# Properties predicted by machine learning for real and hypothetical materials (not first-principles results)

| crystal | symmetry | case | theory | remark | result |
|---|---|---|---|---|---|
| Ru(101̄1)/1L-MoSSe (S side down) contact | - | - | ML-r2SCAN+rVV10 | - | ideal work of separation (unrelaxed) 1.85 J m⁻² |
| Rb2CaEuBi2 | P-4m2 | Si on Eu's site | ML-DD-RSH-CAM | further charges may be stable | donor level (+1/0) above E_v 1.60 eV |
| cubic InRh₂Y | Fm3̄m, #225 | - | ML-DFT (r2SCAN) | - | Drude plasma energy ħΩ_p 3.00 eV |
| triclinic Cl₂FGaO₃S | P1, #1 | - | ML-r2SCAN+rVV10 | - | bulk modulus 17.4 GPa |
| Ge4Sm3O10 | I4/mmm | (114) surface | ML-DFT-PBEsol | - | work function φ 4.07 eV |
| amorphous SiO₂/HfO₂ stack with an oxide layer whose cations are 50% gallium and 50% lithium | - | - | ML-DFT (r2SCAN) | a learned potential made the glass; this method failed a lab check; the HfO2 is largely crystalline | Vth change -0.529 V |
| junction between BaTiO₃ and PbHfO₃, pseudomorphic on PbSnO₃(001) | - | - | an ML model of a dielectric-dependent hybrid+SOC | this method failed a lab check | barrier height for electrons going from BaTiO₃ to PbHfO₃ 0.80 eV |
| cubic AcBa₂O₆Ru | Fm3̄m, #225 | - | ML-DFT (r2SCAN) | - | CBM effective mass 0.98 m₀ |